Estimates, from a fitted model

# ML-estimated band gap [electron-volts]; ML-estimated volume per atom [Å³]; ML-estimated thermal conductivity [W m⁻¹ K⁻¹]
KGdGeO4: 5.24 15.41 2.91
BaCrS4: 1.45 24.9 1.49
PrTi0.98NbV0.02O6: 3.35 12.79 1.94
Li1.87Zn0.5Ge0.13Ga0.5N3: 3.04 10.37 5.4
Ti3Ni3Sb4 [I-43d, #220]: 0.09 17.13 4.51
SbH5Ag2F4: 3.28 12.58 1.67
Sr3In2O6: 3.16 15.54 2.82
MgVBiS5 [P-1, #2]: 1.19 22.5 1.09